Surrogate-model predictions

crystal  space group  system  method  remark  result
gallium mononitride (GaN)  -  Ge atom occupying a Ga lattice site next to a Na atom occupying a Ga lattice site  ML-estimated HSE06  shallow levels aren't counted  transition level above valence band (+1/0) 0.24 eV
4H-carborundum  -  N atom occupying a C lattice site next to a S atom occupying a Si lattice site  ML-HSE06  shallow levels aren't counted  transition level above valence band (+1/0) 2.92 eV
gallium monoarsenide (GaAs)  -  Be atom occupying a Ga lattice site next to a Mn atom occupying a Ga lattice site  ML-predicted HSE06  shallow levels aren't counted  transition level above valence band (0/-1) 0.36 eV
beta-gallium sesquioxide  -  Ge atom occupying a Ga lattice site next to a P atom occupying an O lattice site  surrogate HSE06  shallow levels aren't counted  transition level above valence band (+6/+4) 1.19 eV
zinc-blende boron nitride  -  C atom occupying a N lattice site next to a Mg atom occupying a B lattice site  surrogate HSE06  shallow levels aren't counted  transition level above valence band (+3/+2) 0.1 eV
rutile titanium(IV) oxide  -  Sb atom occupying a Ti lattice site next to a Sc atom occupying a Ti lattice site  ML-estimated HSE06  shallow levels aren't counted  transition level above valence band (0/-1) 3.09 eV
diamond cubic Si  Fd-3m  interstitial Cl next to interstitial Na  ML-HSE06  shallow levels aren't counted  transition level above valence band (+2/+1) 0.7 eV
HfZrO4  Pc  Al on Zr's site next to interstitial Cr, an ordered alloy  ML-estimated HSE06  shallow levels aren't counted  transition level above valence band (+5/+3) 0.77 eV
baddeleyite (zirconium(IV) oxide)  -  interstitial Cl next to interstitial Na  ML-predicted HSE06  shallow levels aren't counted  transition level above valence band (+2/+1) 2.24 eV
indium monophosphide (InP)  -  In vacancy next to interstitial K  ML-estimated HSE06  shallow levels aren't counted  transition level above valence band (0/-1) 0.33 eV
sinoite (disilicon dinitride oxide)  -  S atom occupying an O lattice site next to a Si interstitial  ML-HSE06  shallow levels aren't counted  transition level above valence band (0/-2) 5.24 eV
magnesium monoxide (MgO)  -  Ga atom occupying an O lattice site next to a Sc atom occupying a Mg lattice site  surrogate HSE06  shallow levels aren't counted  transition level above valence band (0/-1) 6.41 eV
indium gallium zinc oxide (InGaZnO<sub>4</sub>)  P2/m  Mn atom occupying a Ga lattice site next to the Zn vacancy, ordered arrangement of the alloy atoms  surrogate HSE06  shallow levels aren't counted  transition level above valence band (+1/0) 0.79 eV
ceria (ceric oxide)  -  Nb atom occupying a Ce lattice site next to interstitial Cu  ML-HSE06  shallow levels aren't counted  transition level above valence band (0/-1) 3.46 eV
alpha-quartz SiO2  P3221  interstitial Cu next to interstitial K  ML-predicted HSE06  shallow levels aren't counted  transition level above valence band (+3/+2) 0.94 eV
diamond (carbon)  -  Se on a lattice site next to a C interstitial  surrogate HSE06  shallow levels aren't counted  transition level above valence band (+2/+1) 0.54 eV
rhombohedral LaAlO3  R-3c  Mo on Al's site next to Sr on Al's site  ML-estimated HSE06  shallow levels aren't counted  transition level above valence band (+3/+2) 0.34 eV
bixbyite diindium trioxide  Ia-3  Te atom occupying an O lattice site next to an O interstitial  ML-predicted HSE06  shallow levels aren't counted  transition level above valence band (+5/+2) 0.8 eV
α-Al2O3  R-3c  interstitial Cu next to interstitial H  estimated HSE06  shallow levels aren't counted  transition level above valence band (+3/+2) 2.17 eV
zinc monoselenide (ZnSe)  -  Ge atom occupying a Zn lattice site next to interstitial Cu  estimated HSE06  shallow levels aren't counted  transition level above valence band (0/-1) 2.33 eV
zinc-blende ZnS  F-43m  Hf on Zn's site next to interstitial K  ML-estimated HSE06  shallow levels aren't counted  transition level above valence band (+3/+1) 1.94 eV
ferroelectric orthorhombic hafnium(IV) oxide  -  Br atom occupying an O lattice site next to O on the Hf site  ML-estimated HSE06  shallow levels aren't counted  transition level above valence band (+2/+1) 1.19 eV
aluminium nitride (AlN)  -  S atom occupying a N lattice site next to interstitial Cr  surrogate HSE06  shallow levels aren't counted  transition level above valence band (+1/0) 4.74 eV
rutile tin(IV) oxide  -  F atom occupying an O lattice site next to a Ti atom occupying a Sn lattice site  ML-predicted HSE06  shallow levels aren't counted  transition level above valence band (+2/+1) 0.06 eV
quartz-type germanium(IV) oxide  -  S atom occupying an O lattice site next to interstitial Cu  surrogate HSE06  shallow levels aren't counted  transition level above valence band (+2/+1) 1.13 eV
cuprite (red copper oxide)  -  Ga atom occupying an O lattice site next to a Na atom occupying a Cu lattice site  surrogate HSE06  shallow levels aren't counted  transition level above valence band (+4/+3) 0.12 eV
diamond-cubic Ge  Fd-3m  Ag on Ge's site next to P on Ge's site  ML-estimated HSE06  shallow levels aren't counted  transition level above valence band (0/-1) 0.34 eV
beta-trisilicon tetranitride  P6<sub>3</sub>/m  As atom occupying a N lattice site next to a Sc atom occupying a Si lattice site  ML-HSE06  shallow levels aren't counted  transition level above valence band (0/-1) 2.26 eV
ZrSiO4  I41/amd  Al on Si's site next to Y on Si's site  ML-estimated HSE06  shallow levels aren't counted  transition level above valence band (-1/-2) 1.47 eV
2H-MoS2  P63/mmc  Zn on Mo's site next to interstitial C  ML-HSE06  shallow levels aren't counted  transition level above valence band (0/-1) 0.45 eV